Machine-learning estimates, not calculations

| formula | method | remark | work of separation W_sep [J/m^2] |
|---|---|---|---|
| MoS₂ (0001) [P6₃/mmc] with a Ba₄Ta₂O₉ (0001) [P6₃/m] overlayer | estimated r2SCAN+rVV10 | - | 0.25 |
| ZnTe (110) [F4̄3m] with a HfMo₂ (110) [Fd3̄m] overlayer | estimated r2SCAN+rVV10 | this method failed a lab check: work of separation | 2.25 |
| film of Zn (0001) on CaWO₄ (112) | estimated r2SCAN+rVV10 | this method failed a lab check: a work of adhesion's change between two substrates | 0.41 |
| AlAs (110) [F4̄3m] with an ErSb (100) [Fm3̄m] overlayer | estimated r2SCAN+rVV10 | this method failed a lab check: work of separation | 0.69 |
| film of Ga (010) on PbF₂ (111) | estimated r2SCAN+rVV10 | this method failed a lab check: a work of adhesion's change between two substrates | 0.79 |
| TaVO₅ (100) [Pnma] with a CuAu (001) [P4/mmm] overlayer | estimated r2SCAN+rVV10 | this method failed a lab check: work of separation | 0.85 |
| P6/mmm ScB2(11-20) on P4/mmm K2PtCl4(201) | estimated r2SCAN+rVV10 | this method failed a lab check: work of separation | 0.66 |
| film of CuZn (110) on MoB (112) | estimated r2SCAN+rVV10 | this method has passed no lab check, and failed one on pairs that react | 3.32 |
| InGaP₂ (100) [P4̄m2] [zincblende (110)] with a Pt₂B (101̄0) [P6₃/mmc] overlayer | estimated r2SCAN+rVV10 | this method failed a lab check: work of separation | 1.92 |
| Fm-3m LaH2(111) on F-43m AlP(111)A | estimated r2SCAN+rVV10 | this method failed a lab check: work of separation | 1.78 |
| Ti₅Si₄ (100) [P4₁2₁2] with a Co₂FeAl (111) [Fm3̄m] overlayer | estimated r2SCAN+rVV10 | - | 4.76 |
| Fm-3m Al(111) on P63/mmc Sr(10-10) | estimated r2SCAN+rVV10 | - | 1.44 |
| Si (111) [Fd3̄m] with a SnS₂ (0001) [P3̄m1] overlayer | estimated r2SCAN+rVV10 | - | 1.7 |
| I4/mmm NbGa3(101) on Fm-3m ZrC(100) | estimated r2SCAN+rVV10 | - | 2.23 |
| Pnma CaSnO3(001) on F-43m TbNiSb(110) | estimated r2SCAN+rVV10 | - | 2.04 |
| CsN₃ (101) [I4/mcm] with an Au (110) [Fm3̄m] overlayer | estimated r2SCAN+rVV10 | this method failed a lab check: work of separation | 0.56 |
| C2/m Ni3Sn4(100) on P6/mmm YSi2(11-20) | estimated r2SCAN+rVV10 | - | 2.58 |
| DyH₂ (110) [Fm3̄m] with a ZrSi (010) [Cmcm] overlayer | estimated r2SCAN+rVV10 | - | 1.65 |
| LaAlO₃ (112̄0) [R3̄c] with a TiIr₃ (110) [Pm3̄m] overlayer | estimated r2SCAN+rVV10 | this method failed a lab check: work of separation | 2.21 |
| R-3c LaCuO3(11-20) on P21/c SrNb2O6(010) | estimated r2SCAN+rVV10 | this method failed a lab check: work of separation | 1.94 |
| ZnSe (100) [F4̄3m] with a NbIr (100) [P4/mmm] overlayer | estimated r2SCAN+rVV10 | this method failed a lab check: work of separation | 2.35 |
| YI₃ (0001) [R3̄] with a Ti₂AlN (0001) [P6₃/mmc] overlayer | estimated r2SCAN+rVV10 | this method failed a lab check: work of separation | 0.71 |
| FePt (001) [P4/mmm] with a Co₂FeAl (111) [Fm3̄m] overlayer | estimated r2SCAN+rVV10 | - | 4.96 |
| KAuO₂ (001) [Pmmm] with a Ru (0001) [P6₃/mmc] overlayer | estimated r2SCAN+rVV10 | this method failed a lab check: work of separation | 0.46 |
| Pd₃Sn (110) [Pm3̄m] with a Co₂FeAl (110) [Fm3̄m] overlayer | estimated r2SCAN+rVV10 | - | 3.75 |
| Co₂B (211) [I4/mcm] with a W (100) [Pm3̄n] overlayer | estimated r2SCAN+rVV10 | - | 5.22 |
| SrCaGe (101) [Pnma] with a BaCu₂Se₂ (001) [Pnma] overlayer | estimated r2SCAN+rVV10 | - | 1.83 |
| AlF₃ (011̄2) [R3̄c] with a NiAl (110) [Pm3̄m] overlayer | estimated r2SCAN+rVV10 | this method failed a lab check: work of separation | 0.38 |
| NbSb₂ (001) [C2/m] with an Ag (111) [Fm3̄m] overlayer | estimated r2SCAN+rVV10 | - | 1.98 |
| Na₂S₅ (110) [Pnma] with an YPt₃ (110) [Pm3̄m] overlayer | estimated r2SCAN+rVV10 | this method failed a lab check: work of separation | 1.71 |
| V₆Si₅ (011) [Ibam] with a SrSn₂As₂ (0001) [R3̄m] overlayer | estimated r2SCAN+rVV10 | - | 1.29 |
| Fm-3m InTe(111) on I4/mmm WSi2(110) | estimated r2SCAN+rVV10 | - | 1.88 |